Estimates for ideal, clean interfaces

{"formula": "La10Si8O3 (10-10)/Ta (100)", "xc": "surrogate r2SCAN+rVV10", "work of separation per unit area [J m⁻²]": 2.79}
{"formula": "P6/mmm ThNi2(10-10) on P63/mmc LiO(10-10)", "xc": "surrogate r2SCAN+rVV10", "remark": "this method failed a lab check: work of separation", "work of separation per unit area [J m⁻²]": 3.65}
{"formula": "HfMo2 (100)/KMgF3 (100)", "xc": "surrogate r2SCAN+rVV10", "remark": "this method failed a lab check: work of separation", "work of separation per unit area [J m⁻²]": 1.09}
{"formula": "Ni (111)/Cu3Au (100)", "xc": "surrogate r2SCAN+rVV10", "work of separation per unit area [J m⁻²]": 3.77}